| formula | method | remark | result |
|---|---|---|---|
| β-(AlxGa1−x)2O3 (x = 0.625)/β-Al1.25In0.25Ga0.5O3 (substrate: β-In0.25Ga1.75O3(010)) | an ML model of a dielectric-dependent hybrid with spin–orbit coupling | this method failed a lab check | CBO (β-Al1.25In0.25Ga0.5O3 − β-Al1.25Ga0.75O3) -0.49 eV |
| Ca0.5Pb0.5SnO3/LaScO3 on NaNbO3(001) | an ML model of a dielectric-dependent hybrid with spin–orbit coupling | this method failed a lab check | CBO (LaScO3 − Ca0.5Pb0.5SnO3) 1.88 eV |
| YxBi1−xGaO3 (x = 0.5)/BaHfxTi1−xO3 (x = 0.75) (substrate: NdScO3(001)) | an ML model of a dielectric-dependent hybrid with spin–orbit coupling | this method failed a lab check | CBO (BaHf0.75Ti0.25O3 − Y0.5Bi0.5GaO3) -0.67 eV |
| LaxBi1−xGaO3 (x = 0.5)/BaSnO3 (substrate: SrZrO3(001)) | an ML model of a dielectric-dependent hybrid with spin–orbit coupling | this method failed a lab check | CBO (BaSnO3 − La0.5Bi0.5GaO3) -1.80 eV |